{"compound": "HfNiRuAl intermetallic", "space_group": "F-43m", "system": "Ru–Hf exchange defect, charge: 0", "method": "ML-DFT-r2SCAN", "energy cost of swapping two nearby atoms [eV]": 2.33}
{"compound": "Bi15PtV16O64 (bismuth platinum vanadium oxide)", "space_group": "I-4m2", "system": "platinum–vanadium anti-site defect pair, charge: 0", "method": "ML-DFT-r2SCAN", "energy cost of swapping two nearby atoms [eV]": 1.47}
{"compound": "zinc tin diarsenide", "space_group": "I-42d", "system": "Sn–Zn exchange defect, charge: 0", "method": "ML-r²SCAN+rVV10", "energy cost of swapping two nearby atoms [eV]": 0.69}
{"compound": "LaFeCuC", "space_group": "P4/nmm", "system": "Cu and Fe on each other's sites, charge: 0", "method": "ML-DFT-r2SCAN", "energy cost of swapping two nearby atoms [eV]": 1.01}
{"compound": "As4 Be1 Si2 Zn1", "space_group": "I-4", "system": "Be–Zn exchange defect, charge: 0", "method": "ML-DFT-r2SCAN", "energy cost of swapping two nearby atoms [eV]": -0.02}
{"compound": "Ca2Pd3Si4 (calcium palladium silicide)", "space_group": "P2_1/c", "system": "Pd–Ca exchange defect, charge: 0", "method": "ML-DFT-r2SCAN", "energy cost of swapping two nearby atoms [eV]": 2.22}
{"compound": "CrIr3B4", "space_group": "P63/m", "system": "B and Ir on each other's sites, charge: 0", "method": "ML-DFT-r2SCAN", "energy cost of swapping two nearby atoms [eV]": 3.06}
{"compound": "SrCu2Ge2O7", "space_group": "Pnma", "system": "Sr and Ge on each other's sites, charge: 0", "method": "ML-r²SCAN+U", "energy cost of swapping two nearby atoms [eV]": 4.17}
{"compound": "Al3PbC (aluminum lead carbide)", "space_group": "Pm-3m", "system": "Pb–Al exchange defect, charge: 0", "method": "ML-DFT-r2SCAN", "energy cost of swapping two nearby atoms [eV]": 1.76}
{"compound": "Sc2MnPtC (scandium manganese platinum carbide)", "space_group": "P4/mmm", "system": "Mn–Pt exchange defect, charge: 0", "method": "ML-DFT-r2SCAN", "energy cost of swapping two nearby atoms [eV]": 2.12}
{"compound": "Bi4 In3 Te1", "space_group": "Pnma", "system": "Bi–In exchange defect, charge: 0", "method": "ML-r²SCAN+rVV10", "energy cost of swapping two nearby atoms [eV]": 0.16}
{"compound": "Ag6 Ge1 O8 S1", "space_group": "I4_1/amd", "system": "Ag–Ge exchange defect, charge: 0", "method": "ML-DFT-r2SCAN", "energy cost of swapping two nearby atoms [eV]": 5.19}
{"compound": "SrRuGa3 intermetallic", "space_group": "Pm-3m", "system": "Ga–Ru exchange defect, charge: 0", "method": "ML-DFT-r2SCAN", "energy cost of swapping two nearby atoms [eV]": 2.42}
{"compound": "HfZr2Ge (hafnium zirconium germanide)", "space_group": "P4_2/n", "system": "Hf–Zr exchange defect, charge: 0", "method": "ML-DFT-r2SCAN", "energy cost of swapping two nearby atoms [eV]": 0.31}
{"compound": "B2 Ge1 La2 Zn5", "space_group": "P4/mbm", "system": "Ge–La exchange defect, charge: 0", "method": "ML-DFT-r2SCAN", "energy cost of swapping two nearby atoms [eV]": 2.89}
{"compound": "V4CuAlC2", "space_group": "P-6m2", "system": "C and Al on each other's sites, charge: 0", "method": "ML-DFT-r2SCAN", "energy cost of swapping two nearby atoms [eV]": 3.85}
{"compound": "C10 Mo2 Sn10 Ti14 Zr11", "space_group": "P4/mmm", "system": "Ti–C exchange defect, charge: 0", "method": "ML-DFT-r2SCAN", "energy cost of swapping two nearby atoms [eV]": 4.20}
{"compound": "Mg3AlSb3", "space_group": "Pnma", "system": "Mg and Al on each other's sites, charge: 0", "method": "ML-r²SCAN+rVV10", "energy cost of swapping two nearby atoms [eV]": 0.54}
{"compound": "Zr4W3Mo3Re2", "space_group": "P-6m2", "system": "Mo and Re on each other's sites, charge: 0", "method": "ML-DFT-r2SCAN", "energy cost of swapping two nearby atoms [eV]": -0.20}
{"compound": "CsAmSe2 (cesium americium selenide)", "space_group": "R-3m", "system": "Cs–Se exchange defect, charge: 0", "method": "ML-r²SCAN+rVV10", "energy cost of swapping two nearby atoms [eV]": 4.68}
{"compound": "Na2MgGaF7", "space_group": "Imma", "system": "Ga and Mg on each other's sites, charge: 0", "method": "ML-DFT-r2SCAN", "energy cost of swapping two nearby atoms [eV]": 0.49}
{"compound": "RuZn2", "space_group": "Pnnm", "system": "Ru and Zn on each other's sites, charge: 0", "method": "ML-DFT-r2SCAN", "energy cost of swapping two nearby atoms [eV]": 0.83}
{"compound": "Bi12TiO20", "space_group": "I23", "system": "Bi and Ti on each other's sites, charge: 0", "method": "ML-DFT-r2SCAN", "energy cost of swapping two nearby atoms [eV]": 1.45}
{"compound": "W2AlGe3 (tungsten aluminum germanide)", "space_group": "P4mm", "system": "W–Al exchange defect, charge: 0", "method": "ML-r²SCAN+rVV10", "energy cost of swapping two nearby atoms [eV]": 2.38}
{"compound": "CdSnSb2", "space_group": "I-42d", "system": "Sn and Cd on each other's sites, charge: 0", "method": "ML-r²SCAN+rVV10", "energy cost of swapping two nearby atoms [eV]": 0.44}
{"compound": "Ti5C4N", "space_group": "Immm", "system": "C and N on each other's sites, charge: 0", "method": "ML-DFT-r2SCAN", "energy cost of swapping two nearby atoms [eV]": -0.05}
{"compound": "LaAgGa intermetallic", "space_group": "Pnma", "system": "Ga–Ag exchange defect, charge: 0", "method": "ML-DFT-r2SCAN", "energy cost of swapping two nearby atoms [eV]": 0.13}
{"compound": "La3Rh7Zn2 intermetallic", "space_group": "R-3m", "system": "Rh–Zn exchange defect, charge: 0", "method": "ML-DFT-r2SCAN", "energy cost of swapping two nearby atoms [eV]": 0.72}
{"compound": "AgAl intermetallic", "space_group": "P2_1/m", "system": "Al–Ag exchange defect, charge: 0", "method": "ML-DFT-r2SCAN", "energy cost of swapping two nearby atoms [eV]": 0.51}
{"compound": "copper(I) ferrite", "space_group": "R-3", "system": "Cu–Fe exchange defect, charge: 0", "method": "ML-r²SCAN+U", "energy cost of swapping two nearby atoms [eV]": 1.53}
{"compound": "As2 Hf2 Na2 O1", "space_group": "I4/mmm", "system": "Hf–Na exchange defect, charge: 0", "method": "ML-DFT-r2SCAN", "energy cost of swapping two nearby atoms [eV]": 2.42}
{"compound": "SnInO3F", "space_group": "P21/c", "system": "F and O on each other's sites, charge: 0", "method": "ML-r²SCAN+rVV10", "energy cost of swapping two nearby atoms [eV]": 0.81}